Estimated by a model fitted to DFT

Compound & Functional & Remark & Work of separation [J/m²] \\
\hline
CaAgAs(10-10) [P-62m] on top of NaBr(100) [Fm-3m] & estimated r2SCAN+rVV10 & - & 0.5 \\
Cu3AsS4(010) [Pmn21] on top of LaOS(110) [Cmce] & estimated r2SCAN+rVV10 & - & 0.8 \\
Na(110) [Im-3m] on top of CuInSe2(110) [I-42d] & estimated r2SCAN+rVV10 & this method failed a lab check: work of separation & 1.2 \\
Ga(001) [Cmce] on top of HfZrO4(001) [P-1] [baddeleyite (001)] & estimated r2SCAN+rVV10 & this method failed a lab check: work of separation & 0.9 \\
I4/mcm Fe2B(101) on P63/mmc PtSb(10-10) & estimated r2SCAN+rVV10 & - & 2.1 \\
PbS(100) [Fm-3m] on top of TbPO4(110) [I41/amd] & estimated r2SCAN+rVV10 & - & 0.5 \\
Pm-3m YbIn(110) on P63/mmc AuSn(0001) & estimated r2SCAN+rVV10 & - & 2.4 \\
Re(10-11) [P63/mmc] on top of ZrS3(001) [P21/m] & estimated r2SCAN+rVV10 & this method failed a lab check: work of separation & 2.4 \\
Ag2ZnSnS4(001) [I-42m] on top of Bi2GeO5(100) [Cmc21] & estimated r2SCAN+rVV10 & - & 0.5 \\
HgIn(10-14) [R-3m] on top of La2O2S(0001) [P-3m1] & estimated r2SCAN+rVV10 & this method failed a lab check: work of separation & 0.6 \\
Fm-3m Ag(110) on I-4 ZnAl2Te4(100) & estimated r2SCAN+rVV10 & this method failed a lab check: work of separation & 0.7 \\
Er(10-11) [P63/mmc] on top of La2O2Te(103) [I4/mmm] & estimated r2SCAN+rVV10 & this method failed a lab check: work of separation & 1.5 \\
Fm-3m Pt(100) on P63/mmc NiSb(0001) & estimated r2SCAN+rVV10 & - & 4.1 \\
LuRh2(100) [Fd-3m] on top of Mo(110) [Im-3m] & estimated r2SCAN+rVV10 & - & 4.4 \\
PdGe(111) [Pnma] on top of NiAl(110) [Pm-3m] & estimated r2SCAN+rVV10 & - & 2.4 \\
Ti5Si3(0001) [P63/mcm] on top of CaMg2As2(0001) [P-3m1] & estimated r2SCAN+rVV10 & this method failed a lab check: work of separation & 2.2 \\
Ta2Se3(10-1) [P21/m] on top of ThN(100) [Fm-3m] & estimated r2SCAN+rVV10 & - & 1.5 \\
Li(110) [Im-3m] on top of PbS(100) [Fm-3m] & estimated r2SCAN+rVV10 & this method failed a lab check: work of separation & 1.4 \\
Ir3Ge7(110) [Im-3m] on top of Al(100) [Fm-3m] & estimated r2SCAN+rVV10 & - & 2.4 \\
YGe(001) [Cmcm] on top of Pt(111) [Fm-3m] & estimated r2SCAN+rVV10 & - & 3.7 \\
PtSi(100) [Pnma] on top of C(100) [Fd-3m] & estimated r2SCAN+rVV10 & this method failed a lab check: work of separation & 3.7 \\
Cu3Au(100) [Pm-3m] on top of ZrH2(112) [I4/mmm] & estimated r2SCAN+rVV10 & - & 2.5 \\
Er2O2Se(0001) [P-3m1] on top of HfSe2(0001) [P-3m1] & estimated r2SCAN+rVV10 & - & 0.5 \\
Fm-3m Ca(111) on Pbcn Mo2C(010) & estimated r2SCAN+rVV10 & - & 2.8 \\
P42/mnm ZnSb2O6(100) on Fm-3m NaH(100) & estimated r2SCAN+rVV10 & - & 0.7 \\
I4/mmm Y2BiO2(103) on P63/mmc VP(10-10) & estimated r2SCAN+rVV10 & - & 1.1 \\
MgAu(111) [Pm-3m] on top of LaCuOSe(101) [P4/nmm] & estimated r2SCAN+rVV10 & this method failed a lab check: work of separation & 1.1 \\
Pb(100) [Fm-3m] on top of Y2BiO2(103) [I4/mmm] & estimated r2SCAN+rVV10 & - & 0.7 \\
Cmcm Sr3Sn2O7(100) on P4/nmm AgLaOS(001) & estimated r2SCAN+rVV10 & - & 1.3 \\
PdHg(110) [P4/mmm] on top of WSi2(101) [I4/mmm] & estimated r2SCAN+rVV10 & - & 2.5 \\
Ni(111) on VC(110) & estimated r2SCAN+rVV10 & this method has passed no lab check, and failed one on pairs that react & 4.8 \\
Nb(110) on Mo2C(110) & estimated r2SCAN+rVV10 & this method has passed no lab check, and failed one on pairs that react & 4.5 \\